GeV2O7 [P21/c], (001) surface, from the bulk band edges; ML-hybrid DFT (HSE06); ionization potential: 9.66 eV
GaSe monolayer/TaS2; ML-r2SCAN+rVV10; rigid work of separation: 0.26 J/m²
MgRhZn2 [I-4m2]; ML-DFT (r2SCAN); free-carrier plasma frequency: 6.30 eV
Sr4Ca2Zn3Cr3N12 [P1]; ML-DFT (r2SCAN); hole effective mass: 2.41 mₑ
bismuth [R-3m], dilute limit of Zr doping; ML-r2SCAN+rVV10; ΔH_sol (elemental solute reference): 0.82 eV
Ac2ZnGeO6 [Cmc21], (1 1 0) surface; ML-DFT (r2SCAN); ionization potential: 5.32 eV
a-Co-B-Ta (39 at.% B and 6 at.% Ta, balance Co); ML-DFT (r2SCAN) (remark: a learned potential made the glass); energy of formation: -0.09 eV/atom
Ga2Sm2Ge3 [Cmcm]; ML-DFT (r2SCAN); heat of formation: -0.60 eV/atom